Surrogate-model predictions

With estimated r²SCAN+rVV10, we obtain for marcasite-type NiSb₂(101) deposited on tetragonal RbN₃(001) (remark: this method failed a lab check: work of separation) an interface separation energy of 0.47 J/m^2. With estimated r²SCAN+rVV10, we obtain for P63/mmc NbSe2(0001) on P-3m1 PdTe2(0001) an interface separation energy of 0.43 J/m^2. With estimated r²SCAN+rVV10, we obtain for B2 ErMg(110) deposited on orthorhombic ZrPtGe(001) an interface separation energy of 3.26 J/m^2. Calculations on orthorhombic AlTaO₄(001) deposited on monoclinic VS₄(010) with estimated r²SCAN+rVV10 yield an interface separation energy of 0.32 J/m^2. Calculations on orthorhombic MoP₂(010) deposited on TaN(10-10) [P-6m2] with estimated r²SCAN+rVV10 yield an interface separation energy of 0.71 J/m^2. With estimated r²SCAN+rVV10, we obtain for CoAl(110) on Si-ended Mo3Si(110) (A15 structure) (remark: this method has passed no lab check, and failed one on pairs that react) a work of interfacial separation per unit area of 3.75 J/m^2. With estimated r²SCAN+rVV10, we obtain for Pnna BiNbO4(010) on R-3m RbNdS2(10-14) an interface separation energy of 0.51 J/m^2. With estimated r²SCAN+rVV10, we obtain for the OsB₂(210) (ruthenium diboride type)–Cu(001) interface (remark: this method has passed no lab check, and failed one on pairs that react) a work of interfacial separation per unit area of 3.18 J/m^2. With estimated r²SCAN+rVV10, we obtain for cubic LaSn₃(100) deposited on monoclinic Y₂GeO₅(10-1) (remark: this method failed a lab check: work of separation) an interface separation energy of 1.46 J/m^2. With estimated r²SCAN+rVV10, we obtain for Im-3m Nb(110) on Fd-3m NdMg2(100) an interface separation energy of 2.56 J/m^2. With estimated r²SCAN+rVV10, we obtain for pyrite-type PdAs₂(110) deposited on face-centered cubic Ni(111) an interface separation energy of 2.65 J/m^2. With estimated r²SCAN+rVV10, we obtain for tetragonal Ba₂TiSi₂O₈(100) deposited on tetragonal AgGaS₂(110) an interface separation energy of 0.68 J/m^2. With estimated r²SCAN+rVV10, we obtain for cubic ErSb(100) deposited on face-centered cubic Ni(111) an interface separation energy of 2.55 J/m^2. With estimated r²SCAN+rVV10, we obtain for the B-ended ZrB₂(0001) (aluminium diboride type)–Fe(110) interface (remark: this method has passed no lab check, and failed one on pairs that react) a work of interfacial separation per unit area of 5.28 J/m^2. Calculations on Cmcm V2B3(010) on I4/mcm Fe2B(101) with estimated r²SCAN+rVV10 yield an interface separation energy of 4.93 J/m^2. Calculations on rock-salt MgO(100) deposited on tetragonal Cu₂CdGeSe₄(001) with estimated r²SCAN+rVV10 yield an interface separation energy of 0.52 J/m^2.